Rough figures, taken from calculations and perturbed at random

2H-AlN, Sc_Al-V_Al complex
functional: approximate HSE06
remark: Sc_Al–v_Al can rearrange into a lower defect
transition level for +1/0 relative to the VBM: 1.27 eV